Machine-learning estimates, not calculations

Compound	Theory	Remark	W$_{sep}$ [J/m²]
rhombohedral LiCoO2(0001) on top of cubic RbF(100)	ML-r²SCAN+rVV10	-	0.8
P-6m2 WC(10-10) on C2/m Ni3Sn4(100)	ML-r²SCAN+rVV10	-	3.4
cubic Ge (100) with a cubic KMgF$_3$ (110) overlayer	ML-r²SCAN+rVV10	-	0.6
C2 Ni5Ge3(100) on Cmcm YSi(010)	ML-r²SCAN+rVV10	-	3.2
Fm-3m LaBi(100) on P42/mnm ZnSb2O6(100)	ML-r²SCAN+rVV10	this method failed a lab check: work of separation	2
Pmmn Cu3Sn(100) on Fd-3m YPt2(111)	ML-r²SCAN+rVV10	-	2.8
bcc Cr (110) with a hexagonal Ta$_2$GaC (0001) overlayer	ML-r²SCAN+rVV10	-	4.8
Y(0001) on V-ended SrVO3(001) (cubic perovskite structure)	ML-r²SCAN+rVV10	this method has passed no lab check, and failed one on pairs that react	3.4
hexagonal Sc$_2$O$_2$S (0001) with a cubic LaPt$_2$ (111) overlayer	ML-r²SCAN+rVV10	this method failed a lab check: work of separation	1.3
tetragonal NaMgAs (001) with a body-centered tetragonal In (110) overlayer	ML-r²SCAN+rVV10	this method failed a lab check: work of separation	0.5
cubic HfC (100) with a hexagonal Nb$_3$S$_4$ (10-10) overlayer	ML-r²SCAN+rVV10	-	1.8
tetragonal MnO$_2$ (100) with a tetragonal MoSi$_2$ (101) overlayer	ML-r²SCAN+rVV10	this method failed a lab check: work of separation	2.5